formula  space group  method  vl [km s⁻¹]
Ag2SiTeS2  Imm2  ML-r2SCAN+rVV10  3.76
Be5Al4Se11  P-1  ML-DFT (r2SCAN)  4.73
Mo2AlSi  P4/mmm  ML-DFT (r2SCAN)  7.01
BeMnIn4Se8  I4mm  ML-r2SCAN+rVV10  3.65
Mg3Zr3Sc12OsPt9  P4/mmm  ML-DFT (r2SCAN)  4.49
Mg4MnZn3  P4/mmm  ML-DFT (r2SCAN)  4.92
SrCo2As2  I4/mmm  ML-DFT (r2SCAN)  4.48
Co3Te2S2  P-1  ML-DFT (r2SCAN)  4.08
Sr6Li3Hf3As8N9  Cm  ML-DFT (r2SCAN)  4.44
Sn21Ga8  I4/m  ML-DFT (r2SCAN)  3.56
Zn5Ga4Al  P4/mmm  ML-DFT (r2SCAN)  3.85
Zr9Ta4InTe20  Cm  ML-r2SCAN+rVV10  3.24
MnCu5Ni2TePt4  P4/mmm  ML-DFT (r2SCAN)  4.35
YCr7Cl12  R-3  ML-r2SCAN+rVV10  3.48
La2Pd6Ga  R-3m  ML-DFT (r2SCAN)  4.14
SrYb2In2  P4/mmm  ML-DFT (r2SCAN)  2.93
Ni2InO6  P4_2/mnm  ML-r2SCAN+U  6.82
Sr7CaGe4  Fm-3m  ML-DFT (r2SCAN)  3.70
BaZn(SO4)2  P-3  ML-DFT (r2SCAN)  4.66
BaCa3Si2  Pmc2_1  ML-DFT (r2SCAN)  4.73
Zr2MnIn13Rh35  P-42_1m  ML-DFT (r2SCAN)  5.21
SrIn2S4  Pnma  ML-r2SCAN+rVV10  4.75
Ca2HfNbN4  P2/m  ML-DFT (r2SCAN)  7.64
Hf3BN2  Cmcm  ML-DFT (r2SCAN)  5.99
Ge4O5Br2  P1  ML-DFT (r2SCAN)  3.16
Sr2Ag4MgSn3  P-4m2  ML-DFT (r2SCAN)  3.50
SrTiNbV3Pd14  I-4m2  ML-DFT (r2SCAN)  4.92
LaHfAu6  P4/mmm  ML-DFT (r2SCAN)  3.12
Zn3Co2Te10Rh10  R-3m  ML-r2SCAN+rVV10  4.39
Ni6MoRu  P4/mmm  ML-DFT (r2SCAN)  6.11
YPt5Zn  P4/mmm  ML-DFT (r2SCAN)  4.11
ScHf3Ru4  Pmmm  ML-DFT (r2SCAN)  5.24